In place of calculations or measurements, all entries below give a machine-learned model's estimate of what the named method would yield. Some random noise has been added.

For the complex formed by a silver interstitial and a zirconium interstitial in rutile titanium dioxide, the binding energy (positive if they attract) (between neutral defects) expected from ML-hybrid DFT (HSE06) is -0.2 eV.
We consider a complex of one vacancy and one Zn and one Al on adjoining lattice sites in diamond cubic Si, for which the ML-hybrid DFT (HSE06) total binding energy (neutral cluster relative to all its separate neutral parts, positive if bound) is 3.0 eV.
The ML-hybrid DFT (HSE06) functional places the binding energy Eb (neutral pair from neutral constituents, positive means attraction) for the In–Nb complex (In_Si–Nb_i) in zinc blende Si0.5Ge0.5 (an ordered alloy) at 1.5 eV.
We consider the interface between Cu(111) and BaO-terminated BaZrO$_{3}$(001) (cubic perovskite type) containing 2/3 ML of H (remark: this method failed a lab check: a work of adhesion's change between two substrates), for which the ML-r²SCAN+rVV10 relaxed separation work is about 0.7 J/m^2.
Method: ML-r²SCAN+rVV10; property: work of separation (relaxed separated slabs minus the joined interface, per unit area, with the impurity on its preferred side); structure: an overlayer of CoAl(110) on TaN(11$\bar{2}$0) (ε-TaN structure) with C impurities at 1.0e15 cm⁻² at the buried interface (remark: this method has passed no lab check, and failed one on pairs that react); value: 1.6 J/m^2.
System: a vacancy with two Si and one N on neighbouring lattice sites in diamond-cubic Ge (Fd3̄m) (remark: all defects neutral); functional: ML-hybrid DFT (HSE06); total binding energy: 1.24 eV.
The table lists the ML-hybrid DFT (HSE06) pair binding energy (positive means attraction) for neutral defects for La on Al's site next to interstitial Au in wurtzite AlN (P63mc) as 0.03 eV.
For reference, the ML-DFT (r2SCAN) solute segregation energy (energy with the dopant at its preferred interface site less that with it in the semiconductor) for a single Se atom replacing Si where YAs meets Si(100) (remark: an idealized interface) is -3.0 eV.
Estimated binding energy (positive if they attract) (between neutral defects) for the Mn_i-O_As associate in cubic boron arsenide (F-43m) (ML-hybrid DFT (HSE06)): 2.1 eV.
The ML-DFT (r2SCAN) prediction for the interfacial dopant segregation energy of the Pt_i defect at the PdGa$_{5}$/Si(100) interface (remark: an idealized interface) is -3.20 eV.
The ML-DFT (r2SCAN) value of the segregation energy (best interface site versus semiconductor bulk, negative values favour pile-up) for ZrSi$_{2}$ on Si(110) with P substituting for Si at the interface (remark: an idealized interface) is about -1.1 eV.
Within ML-DFT (r2SCAN), the interface segregation energy for an interstitial O atom at the boundary between Si(111) and a film of In (remark: an idealized interface) comes to 0.1 eV.
With the ML-hybrid DFT (HSE06) functional, the binding energy (positive if they attract) (between neutral defects) for the Al-Co pair (Alᵢ–Co_Cd) in zinc-blende CdTe works out to 1.81 eV.
What does ML-hybrid DFT (HSE06) give for the full dissociation energy (cost of separating the cluster into a vacancy and individual dopants, all neutral) of the Ge2SeV complex in diamond cubic Si? 3.7 eV.
